Within ML-DFT (PBEsol), YGaO3 (R-3) is found to have a formation energy of -2.72 eV/atom.
MnGa2Al2 (Pn-3m) was studied in ML-DFT (r2SCAN), where its formation energy equals -0.10 eV/atom.
Within ML-DFT (r2SCAN), Pd5Zn (P4/mmm) is found to have a formation energy of -0.22 eV/atom.
Within ML-DFT (r2SCAN), Zr3Ta2Zn6Mo2Pb (Ima2) is found to have a formation energy of -0.20 eV/atom.
Within ML-DFT (r2SCAN), Bi4Te3Se3O24 (C2/c) is found to have a formation energy of -1.02 eV/atom.
AsAl3S6 (P21/c) was studied in ML-r2SCAN+rVV10, where its formation energy equals -0.91 eV/atom.
Hf7Zr3C4N2O2 (P-3m1) was studied in ML-DFT (r2SCAN), where its formation energy equals -1.63 eV/atom.
CoMn3P2 (C2/m) was studied in ML-DFT (r2SCAN), where its formation energy equals -0.49 eV/atom.
Within ML-DFT (r2SCAN), Ba24La2Ga6Ni3Pd (R-3) is found to have a formation energy of -0.17 eV/atom.
Within ML-DFT (r2SCAN), TaScZn2 (C2/m) is found to have a formation energy of -0.17 eV/atom.
Y6Al3Fe2Ni13 (P-4) was studied in ML-DFT (r2SCAN), where its formation energy equals -0.39 eV/atom.
Ba5RhAu2O (Pmmm) was studied in ML-DFT (r2SCAN), where its formation energy equals -0.99 eV/atom.